formula	symmetry	functional	birefringence at 589 nm
Sr5Y2O8	Cmcm	ML-r2SCAN+rVV10 shifted to the HSE06 gap	0.0221
N2H3I3	#11	ML-r2SCAN+rVV10 shifted to the HSE06 gap	1.38
CrH2F2	#12	ML-r2SCAN+U+rVV10 shifted to the HSE06 gap	0.046
BaZn(WO3)Cl2	#62	ML-r2SCAN shifted to the HSE06 gap	0.107
GaSb3O6(PO4)2	#166	ML-r2SCAN+rVV10 shifted to the HSE06 gap	0.0186
Na5AgBr6	#12	ML-r2SCAN+rVV10 shifted to the HSE06 gap	0.0021
C38H30Cl2S2Ca2Ru	#2	ML-r2SCAN+rVV10 shifted to the HSE06 gap	0.229
MgNbVO6	#8	ML-r2SCAN+U shifted to the HSE06 gap	0.163